Values estimated by a neural network for known or invented materials (not calculations):

Li₄Pd₂Rh(011̄2) slab (R3̄m)
functional: ML-r²SCAN
workfunction: 3.09 eV

AgRe on amorphous ZrO₂
functional: ML-r²SCAN
remark: a learned potential made the glass; this method failed a lab check
Φm,eff: 4.00 eV

amorphous Al₀.₅Zn₀.₅O₀.₉₁N₀.₂₃–GaN interface
functional: ML-r2SCAN with hybrid band edges
remark: a learned potential made the glass; this method failed a lab check
conduction-band offset ΔEc (Al₀.₅Zn₀.₅O₀.₉₁N₀.₂₃ minus GaN): 0.78 eV

CaPb₇Zr₄Ti₄O₂₄ (Fmm2)
functional: ML-r²SCAN
effective mass of holes: 0.90 m0